Estimated by a model fitted to DFT

CuBSe2(110) on a ferroelectric orthorhombic HfO2(110) substrate
functional: ML-estimated r²SCAN+rVV10
interface separation energy: 1.06 J/m^2

Pnma NiGe(101) on P-421m BaTe3(100)
functional: ML-estimated r²SCAN+rVV10
remark: this method failed a lab check: work of separation
interface separation energy: 1.33 J/m^2

Fm-3m Pd(110) on P3121 GeO2(10-11)
functional: ML-estimated r²SCAN+rVV10
remark: this method failed a lab check: work of separation
interface separation energy: 1.93 J/m^2

Zr(0001) on a Nb5B6(010) substrate
functional: ML-estimated r²SCAN+rVV10
interface separation energy: 4.36 J/m^2

SrPd2(100) on a KTaO3(110) substrate
functional: ML-estimated r²SCAN+rVV10
remark: this method failed a lab check: work of separation
interface separation energy: 1.26 J/m^2

MgAg(111) on a Co2MnGa(110) substrate
functional: ML-estimated r²SCAN+rVV10
interface separation energy: 2.46 J/m^2

ZnO(11-20) on a tetragonal ZrO2(100) substrate
functional: ML-estimated r²SCAN+rVV10
interface separation energy: 1.31 J/m^2

Zr(0001) on In2O3(110) (bixbyite structure)
functional: ML-estimated r²SCAN+rVV10
remark: this method failed a lab check: a work of adhesion's change between two substrates
work of interfacial separation per unit area: 3.98 J/m^2